Properties predicted by machine learning (not first-principles results):

Within ML-r2SCAN+rVV10, non-crystalline SiAlZrOx (Si:Al:Zr = 66:27:7) (remark: a learned potential made the glass) is found to have a modulus of elasticity of 76 GPa.
non-crystalline ZrPOx (Zr:P = 58:42) was studied in ML-r2SCAN+rVV10 (remark: a learned potential made the glass), where its modulus of elasticity equals 85 GPa.
amorphous Ba28Te72 was studied in ML-r2SCAN+rVV10 (remark: a learned potential made the glass), where its modulus of elasticity equals 24 GPa.
non-crystalline Co–B–H (8 at.% Co, 62 at.% B and 30 at.% H, density 1.861 g/cm³) was studied in ML-r2SCAN+rVV10 (remark: a learned potential made the glass), where its modulus of elasticity equals 154 GPa.